# Neural-network predictions for possibly hypothetical materials

With ML-PBEsol, we obtain for Y4PdSn8 (Pmm2) a shear modulus of 37.4 GPa.

Calculations on AuPd$_2$Ga$_3$MgCa$_8$ (F$\bar{4}$3m, No. 216) with ML-r2SCAN yield a plasma frequency of 2.70 eV.

Calculations on tetragonal BaTiO$_3$ (110) covered by cubic PbTe (110) with ML-r²SCAN+rVV10 (remark: this method failed a lab check) yield a work of separation of 0.61 J/m².

Calculations on a-GaScCaON (28.7 at.% Ga, 10.6 at.% Sc, 3 at.% Ca, 49.7 at.% O and 8.1 at.% N) with ML-r2SCAN (remark: a learned potential made the glass) yield a static dielectric constant of 14.0.